Source of all values: a machine-learned model estimating the named method's output, not calculations or measurements. Some random noise has been added.

The relaxed work of separation (cost per unit area of detaching the film, with the impurity on the more favourable face) for NiAl (110) on Ti₅Si₃ (101̄0) with boron at an areal density of 10.6 nm^-2 where the two meet (remark: not checked against measurements), according to ML-predicted r²SCAN, is 2.8 J m-2.
The ML-predicted r2SCAN+rVV10 functional places the relaxed work of separation (cost per unit area of detaching the film, with the impurity on the more favourable face) for the Sb (0001)/V-terminated SrVO₃ (001) junction incorporating 4.9e14 oxygen atoms per square centimetre (remark: this method has passed no lab check, and failed one on pairs that react) at 0.6 J m-2.
Applied to a layer of Ir (111) on a substrate of Sr-terminated SrHfO₃ (010) with 9.0 atoms/nm² of chlorine sandwiched between them (remark: not checked against measurements), ML-predicted r²SCAN gives the relaxed adhesion energy (work per area to split the interface, minimized over which surface keeps the impurity) as 0.9 J m-2.
The entry for Ta (110)/Pd₂Si (101̄1) with 7.0 phosphorus atoms per square nanometre between film and substrate (remark: not checked against measurements) records the ML-predicted r²SCAN work of separation (relaxed, with the impurity staying on whichever surface gives the lower energy) as 1.79 J m-2.
System: Cd (0001) on MoSi₂ (110) with hydrogen impurities at 7.6e14 cm⁻² between them (remark: not checked against measurements); functional: ML-predicted r²SCAN; relaxed adhesion energy (work per area to split the interface, minimized over which surface keeps the impurity): 0.80 J m-2.
For reference, the ML-predicted r²SCAN relaxed interfacial work of separation for the interface between Sn (100) and HfN (001) containing a sheet density of 1.2e15 silicon atoms per cm² (remark: not checked against measurements) is 0.75 J m-2.
For the Cu (111)/MoO₃ (100) junction incorporating an amount of hydrogen equivalent to 0.33 ML (remark: this method failed a lab check: a work of adhesion's change between two substrates), the interfacial work of separation (both surfaces relaxed, impurity retained by the one that binds it more strongly) expected from ML-predicted r2SCAN+rVV10 is 0.88 J m-2.
The ML-predicted r2SCAN+rVV10 prediction for the interfacial work of separation of Cr (110) bonded to VC (110) with nitrogen at 0.58 monolayer coverage in between (remark: this method has passed no lab check, and failed one on pairs that react) is 3.1 J m-2.
What does ML-predicted r²SCAN give for the work of separation of Nb (110)/HfSi₂ (111) with nitrogen at a coverage of 1.00 ML between film and substrate (remark: not checked against measurements)? 1.1 J m-2.
In the ML-predicted r2SCAN+rVV10 description of the Ir (001)/Nb₂C (011̄1) stack with nitrogen at a coverage of 0.17 ML between the layers (remark: this method has passed no lab check, and failed one on pairs that react), the interfacial work of separation is 4.39 J m-2.
Density functional theory with ML-predicted r2SCAN+rVV10 puts the relaxed work of separation for Al (111) on MoO₂ (010) with a sheet density of 2.5e14 carbon atoms per cm² trapped beneath the film (remark: this method has passed no lab check, and failed one on pairs that react) at about 2.6 J m-2.
Result for the Au (001)/WB (112) boundary decorated with 1.2e15 fluorine atoms per square centimetre (remark: this method has passed no lab check, and failed one on pairs that react), ML-predicted r2SCAN+rVV10 level, interfacial work of separation (both surfaces relaxed, impurity retained by the one that binds it more strongly): about 0.5 J m-2.
We report the ML-predicted r²SCAN relaxed work of separation for the interface between Os (0001) and MoN (0001) containing 10.6 atoms/nm² of sulfur (remark: not checked against measurements) as 0.72 J m-2.
In the case of the Cr (110)-on-Ta₂C (011̄2) interface carrying nitrogen impurities at 1.3e15 cm⁻² (remark: not checked against measurements), the interfacial work of separation (both surfaces relaxed, impurity retained by the one that binds it more strongly) from ML-predicted r²SCAN is about 3.1 J m-2.
The ML-predicted r2SCAN+rVV10 result for the relaxed interfacial work of separation of Mo (110) bonded to Ta₃N₅ (110) with 7.1 atoms/nm² of titanium in between (remark: this method failed its lab check) is 3.0 J m-2.
The ML-predicted r²SCAN prediction for the work of separation (relaxed, with the impurity staying on whichever surface gives the lower energy) of the Bi (0001)/MoN-terminated MoN (112̄0) interface with 3.6 chlorine atoms per square nanometre (remark: not checked against measurements) is 0.04 J m-2.
ML-predicted r²SCAN puts the relaxed film-substrate work of separation for Al₃Sc (111) on C49-type TiSi₂ (111) with 0.19 ML of oxygen trapped beneath the film (remark: not checked against measurements) at 1.4 J m-2.
